Estimated by a model fitted to DFT

| Crystal | Symmetry | Case | Functional | Binding energy of the complex for neutral pair from neutral constituents (> 0 is attractive) [eV] |
|---|---|---|---|---|
| m-ZrO$_2$ | - | niobium on the zirconium site complexed with vanadium in an interstitial position | ML-predicted DFT-HSE06 | 0.59 |
| alpha-Al$_2$O$_3$ | R-3c, No. 167 | antimony on the aluminum site complexed with zirconium on the aluminum site | ML-predicted DFT-HSE06 | 1.06 |